# Machine-learning estimates for real and hypothetical materials

| Formula | Theory | Remark | Work of separation [J/m²] |
|---|---|---|---|
| Ba(110) in contact with MoO2(−101) (tugarinovite structure) | ML-r2SCAN+rVV10 | this method failed a lab check | 2.05 |